# Predictions of a model fitted to DFT (not calculations)

When Ir7Sn [Fm-3m] is calculated with ML-r2SCAN+rVV10, the elastic shear modulus is 189 GPa.

When SrN₆(011) covered by MgO(100) is calculated with ML-r2SCAN+rVV10 with HSE06 band edges, the valence band offset of MgO with respect to SrN₆ is 0.54 eV.